Surrogate-model predictions

When a hexagonal Hf5Ge3(10-10)/cubic RuAl(110) junction is calculated with ML-predicted r2SCAN+rVV10, the separation work is 4.24 J/m2.
When a hexagonal NiSb(10-11)/tetragonal CdSnAs2(100) junction is calculated with ML-predicted r2SCAN+rVV10 (remark: this method failed a lab check: work of separation), the separation work is 1.36 J/m2.
When a cubic Ir(100)/trirutile Bi2MgO6(100) junction is calculated with ML-predicted r2SCAN+rVV10 (remark: this method failed a lab check: work of separation), the separation work is 3.47 J/m2.
We ran ML-predicted r2SCAN+rVV10 on an antiperovskite Ti3AlN(111)/C15 LuIr2(111) junction and found that its separation work is 5.46 J/m2.
We ran ML-predicted r2SCAN+rVV10 on a cubic RuAl(100)/hexagonal LaSeF(0001) junction (remark: this method failed a lab check: work of separation) and found that its separation work is 1.15 J/m2.
When a tetragonal Zr3Te(110)/tetragonal InGaAs2(001) [zincblende (100)] junction is calculated with ML-predicted r2SCAN+rVV10 (remark: this method failed a lab check: work of separation), the separation work is 3.33 J/m2.
When a cubic ZrC(100)/trigonal SrMg2Bi2(10-11) junction is calculated with ML-predicted r2SCAN+rVV10 (remark: this method failed a lab check: work of separation), the separation work is 0.88 J/m2.
When Pmmn Ag3Sn(001) on P4/nmm ZrSiS(001) is calculated with ML-predicted r2SCAN+rVV10, the separation work is 0.64 J/m2.
When Pm-3m HfRu(110) on P4/nmm CuMnAs(100) is calculated with ML-predicted r2SCAN+rVV10, the separation work is 3.26 J/m2.
When Al(111) on CaCO3(10−14) (calcite structure) is calculated with ML-predicted r2SCAN+rVV10 (remark: this method failed a lab check: a work of adhesion's change between two substrates), the ideal work of separation (W_sep) is 0.58 J/m2.
We ran ML-predicted r2SCAN+rVV10 on an orthorhombic AlInN2(110) [wurtzite (10-10)]/tetragonal La2Pd2O5(100) junction and found that its separation work is 2.07 J/m2.
We ran ML-predicted r2SCAN+rVV10 on a tetragonal Ti5Si4(101)/tetragonal Ca4Sb2O(001) junction (remark: this method failed a lab check: work of separation) and found that its separation work is 1.16 J/m2.
When a tetragonal TaP(001)/tetragonal Fe2B(001) junction is calculated with ML-predicted r2SCAN+rVV10, the separation work is 5.24 J/m2.
When Pt(111) on Si-ended La2SiO5(010) (X1 oxyorthosilicate structure) is calculated with ML-predicted r2SCAN+rVV10 (remark: this method failed a lab check: a work of adhesion's change between two substrates), the ideal work of separation (W_sep) is 0.99 J/m2.
When the RuAl(110)/MoB(110) interface is calculated with ML-predicted r2SCAN+rVV10 (remark: this method has passed no lab check, and failed one on pairs that react), the ideal work of separation (W_sep) is 4.1 J/m2.
When a cubic FeCo(110)/rock-salt LiI(110) junction is calculated with ML-predicted r2SCAN+rVV10 (remark: this method failed a lab check: work of separation), the separation work is 0.77 J/m2.
When a CsCl-type ThTe(111)/orthorhombic Cu3Sn(100) junction is calculated with ML-predicted r2SCAN+rVV10, the separation work is 2.24 J/m2.
When a cubic YSb(100)/cubic InP(110) junction is calculated with ML-predicted r2SCAN+rVV10 (remark: this method failed a lab check: work of separation), the separation work is 0.61 J/m2.
We ran ML-predicted r2SCAN+rVV10 on a cubic LaB6(111)/CsCl-type HoHg(111) junction and found that its separation work is 2.04 J/m2.
We ran ML-predicted r2SCAN+rVV10 on a hexagonal Ti5Si3(0001)/trigonal TiS2(0001) junction (remark: this method failed a lab check: work of separation) and found that its separation work is 2.48 J/m2.
We ran ML-predicted r2SCAN+rVV10 on the Pt(111)/VC(001) interface (remark: this method has passed no lab check, and failed one on pairs that react) and found that its ideal work of separation (W_sep) is 3.09 J/m2.
When an orthorhombic Ta5B6(010)/tetragonal CdZnTe2(100) [zincblende (110)] junction is calculated with ML-predicted r2SCAN+rVV10 (remark: this method failed a lab check: work of separation), the separation work is 1.25 J/m2.
We ran ML-predicted r2SCAN+rVV10 on a cubic NbO(100)/spinel ZnCr2O4(100) junction (remark: this method failed a lab check: work of separation) and found that its separation work is 3.42 J/m2.
We ran ML-predicted r2SCAN+rVV10 on an orthorhombic PtSi(100)/orthorhombic Sb2S3(100) junction (remark: this method failed a lab check: work of separation) and found that its separation work is 1 J/m2.